Estimated by a model fitted to DFT

Task: estimate the ML-predicted r2SCAN result for B_i^+3 in SiGe (ordered zinc-blende).
Answer: long-range migration barrier 0.5 eV

Task: estimate the surrogate HSE06 result for P migration by the interstitial mechanism in Y2O3 (Ia-3) (bixbyite, charge +5).
Answer: migration barrier 2.94 eV

Q: What does ML-estimated HSE06 give for vacancy-assisted O on Si sites (with V_Si) with charge +2 in 4H-SiC?
A: The migration barrier is 7.53 eV.

Q: What does estimated r2SCAN give for Co interstitial with charge 0 in rhombohedral LiTaO3?
A: The hopping barrier for long-range diffusion is 0.79 eV.

Task: estimate the ML-estimated r2SCAN result for diffusing Au interstitials [-1] in YOF (R-3m) (rhombohedral).
Answer: migration barrier 1.37 eV

Task: estimate the ML-predicted r2SCAN result for the N_O–V_O complex, q = +1 in monoclinic HfO2.
Answer: energy barrier for diffusion (excluding formation) 2.31 eV

Q: What does surrogate r2SCAN give for mobile interstitial Mo in the +1 charge state in diamond?
A: The migration barrier is 3.05 eV.

Task: estimate the surrogate r2SCAN result for Fe in interstitial configuration [+3] in GaN (P63mc) (wurtzite).
Answer: rate-limiting migration barrier 1.51 eV

Q: What does surrogate r2SCAN give for Nb atom at an interstitial site in the +5 charge state in HfSiO4 (zircon-type)?
A: The migration enthalpy is 1.44 eV.

Task: estimate the ML-predicted HSE06 result for Hf in interstitial configuration [+4] in ZnS (F-43m) (zinc-blende).
Answer: migration energy 1.91 eV

Task: estimate the ML-estimated r2SCAN result for vacancy-mediated Ag diffusion in NiSi (Pnma) (orthorhombic, on Si's site, paired with a vacancy of Si).
Answer: migration enthalpy 1.8 eV

Task: estimate the ML-predicted r2SCAN result for Ga_Zr with a neighbouring V_Zr [-5] in ZrO2 (tetragonal).
Answer: energy barrier for diffusion (excluding formation) 2.61 eV